Properties predicted by machine learning for known or invented materials (not calculations):

Compound  Symmetry  Case  Theory  Remark  Result
Cd1 In1 Sb1 Te1  Pca21, no. 29  -  ML-DFT-r2SCAN  -  effective mass of a hole (m*h) 0.48 mₑ
RuSi2O6  P21  -  ML-DFT-r2SCAN  -  heat of formation -2.28 eV per atom
Ba1 Bi2 Te4(101) surface  C2/m, no. 12  -  ML-r2SCAN+rVV10  -  surface formation energy 0.33 J/m²
CsRbS  P4/nmm  -  ML-r2SCAN+rVV10  -  estimated bandgap 2.56 eV
TiC(100)/Rb2Te(111)  -  -  ML-r2SCAN+rVV10 with HSE06 band edges  this method failed a lab check  φBn 1.75 eV
crystalline IrNi on amorphous HfO2 with 4.5 O/nm² between them  -  -  ML-DFT-r2SCAN  a learned potential made the glass  unrelaxed Wad 1.91 J/m²
Cr(110) on a GeO2(100) (rutile structure) substrate  -  -  ML-r2SCAN+rVV10  this method failed a lab check  reversible work per unit area to separate the interface into two free surfaces 2.85 J/m²
interface between largely disordered Ni3Nb and Al2O3  -  -  ML-DFT-r2SCAN  a learned potential made the glass  unrelaxed Wad 2.74 J/m²
AgMg(110) on PtCoO2(01−12) (delafossite structure)  -  -  ML-r2SCAN+rVV10  this method failed a lab check  reversible work per unit area to separate the interface into two free surfaces 2.34 J/m²
cubic CdSe(110)/MgAl2Se4(0001) interface  -  -  ML-r2SCAN+rVV10 with HSE06 band edges  -  valence band step from MgAl2Se4 to CdSe -0.60 eV
Cl4 Fr1 Nd1(101) surface  P4/mmm, no. 123  -  ML-r2SCAN+rVV10  4f levels left out  E_vac − E_VBM 7.09 eV
Al2 In2 S4 Se3 Te3  P21, no. 4  -  ML-DFT-r2SCAN  without LO-TO splitting  top zone-centre optical mode 463 cm-1
ordered Hf0.5Zr1.5Cu  P4mm, no. 99  -  ML-DFT-r2SCAN  -  bulk elastic modulus 117 GPa
Ca1 La16 Sn5 Y1  Amm2, no. 38  -  ML-DFT-r2SCAN  -  heat of formation -0.45 eV per atom
Al12 C3 N8  R3m, no. 160  -  ML-DFT-r2SCAN  -  rigidity modulus 126 GPa
Ag1 Al1 Mn2 Se4  I-42m, no. 121  -  ML-r2SCANh  without LO-TO splitting  top zone-centre optical mode 341 cm-1
ZrC(100) on FeP2(001)  -  -  ML-r2SCAN+rVV10  this method failed a lab check  work per unit area to separate the interface into two free surfaces 2.43 J/m²
BaSr3Zr4O12  I4mm  -  ML-DFT-r2SCAN  -  CBM effective mass 0.62 mₑ
Ag1 F4 I1  I4/mcm, no. 140  -  ML-DFT-r2SCAN  -  estimated bandgap 1.67 eV
Y3NiInSe7  P63  In and Ni on each other's sites, charge: 0  ML-DFT-r2SCAN  -  formation energy of a close antisite pair 1.27 eV
WGa2  P63/mmc  (0001) surface  ML-RPBE  -  energy of adsorption of OH (GGA-RPBE) -0.32 eV
amorphous Zr64Cu36 oxide  -  -  ML-r2SCAN+rVV10  a learned potential made the glass  Young's modulus E 122 GPa
P5 Sn2  C2/m, no. 12  temperature: 300  ML-DFT-r2SCAN  -  isotopically pure average lattice thermal conductivity at 300 K (r2SCAN, BTE) 10.1 W/(m K)
In0.875Ga0.125As0.4375P0.5625/Al0.6875Ga0.3125As0.4375Sb0.5625 on InP(001)  -  -  ML-HSE06 with spin–orbit coupling  this method failed a lab check  conduction band step from In0.875Ga0.125As0.4375P0.5625 to Al0.6875Ga0.3125As0.4375Sb0.5625 0.92 eV